{"formula": "CsBa2NpCl6", "sg": "R3", "xc": "ML-r²SCAN+rVV10", "energy offset ΔE to the next same-spin valence band [eV]": 0.041}
{"formula": "Sc3BeCrS7 (scandium beryllium chromium sulfide)", "sg": "No. 173", "xc": "ML-r²SCAN", "phonon free energy F_ph(50 K) [meV per atom]": 47.3}